ML-RPBE predicts that Ce3 Ge7 Ni2(100) (Cmmm) has a RPBE adsorption energy of Cl of -1.9 eV.
ML-RPBE gives the (001) surface of BaSrSc6O16 (C2) a RPBE adsorption energy of Cl of 0.1 eV.
ML-r²SCAN predicts that the (01-15) surface of AlSi (R-3m) has an OH adsorption energy (r2SCAN) of -1.5 eV.
ML-RPBE gives a (100) slab of CuAl2 (copper dialuminide) (Pa-3) a RPBE adsorption energy of O of -1.6 eV.